Source of all values: a machine-learned model estimating the named method's output, not calculations or measurements. Some random noise has been added.

The ML-r2SCAN meta-GGA value of the work of separation for an interface holding 0.62 ML of S between Ir (111) and BaO-terminated BaSnO3 (001) (cubic perovskite type) (remark: not checked against measurements) is 0.2 J m⁻².
We consider the Ru (0001)/Y2SiO5 (-111) (X2 oxyorthosilicate type) junction incorporating 6.6 H atoms per square nanometre (remark: not checked against measurements), for which the ML-r2SCAN meta-GGA relaxed film-substrate work of separation is 0.65 J m⁻².
The predicted work of separation for the Ag (111)-on-OsO2 (101) (rutile type) interface carrying Mn at 3.1 atoms per nm² (remark: this method has passed no lab check, and failed one on pairs that react), using ML-r2SCAN+rVV10, is 1.5 J m⁻².
Next is a layer of Nb (110) on a substrate of HfSi (210) (FeB type) with a sheet density of 1.0e15 O atoms per cm² sandwiched between them (remark: this method has passed no lab check, and failed one on pairs that react), where ML-r2SCAN+rVV10 puts the interfacial work of separation (both surfaces relaxed, impurity retained by the one that binds it more strongly) at 1.9 J m⁻².
For Be (0001) on Nb-terminated NbB2 (0001) (aluminium diboride type) with B at a dose of 1.0e15 cm^-2 between them (remark: not checked against measurements), ML-r2SCAN meta-GGA gives the work of separation after relaxation as about 4.00 J m⁻².
Going by ML-r2SCAN+rVV10, the relaxed separation energy per unit area for In (101) in contact with Nb-terminated Nb2AlC (0001) (211 MAX type) across an interface containing 4.0 C atoms per square nanometre (remark: this method has passed no lab check, and failed one on pairs that react) should be about 2.3 J m⁻².
The table lists the ML-r2SCAN+rVV10 work of adhesion (energy per area to part the interface into relaxed surfaces, leaving the impurity where the energy is lower) for W (110) on TiN (110) (rock salt type) with a sheet density of 3.3e14 F atoms per cm² where the two meet (remark: this method has passed no lab check, and failed one on pairs that react) as about 1.5 J m⁻².
Next is the interface between Pt (111) and Ga-terminated Ti2GaC (0001) (211 MAX type) containing Si at 1/4 monolayer coverage (remark: this method has passed no lab check, and failed one on pairs that react), where ML-r2SCAN+rVV10 puts the work of adhesion (energy per area to part the interface into relaxed surfaces, leaving the impurity where the energy is lower) at 3.2 J m⁻².
At the ML-r2SCAN+rVV10 level, the work of separation after relaxation for K (110) on TiC (110) (rock salt type) with 7.6 S atoms per square nanometre trapped beneath the film (remark: this method has passed no lab check, and failed one on pairs that react) is about 1.3 J m⁻².
Next is the Tl (0001)/W2C (111) (ζ-Fe2N type) interface with Cl at a coverage of 1.29 ML (remark: not checked against measurements), where ML-r2SCAN meta-GGA puts the separation energy per unit area (after relaxation, impurity kept on the side that minimizes the energy) at 0.98 J m⁻².
For a layer of Au (111) on a substrate of RuO2 (100) (rutile type) with 2.1 Cr atoms per square nanometre sandwiched between them (remark: this method has passed no lab check, and failed one on pairs that react), we find the ML-r2SCAN+rVV10 interfacial work of separation to be 1.01 J m⁻².
ML-r2SCAN+rVV10 predicts the interfacial work of separation for the interface between Os (0001) and Pd2Si (11-21) (Fe2P type) containing Cl at 1/2 monolayer coverage (remark: this method has passed no lab check, and failed one on pairs that react) to be about 0.6 J m⁻².
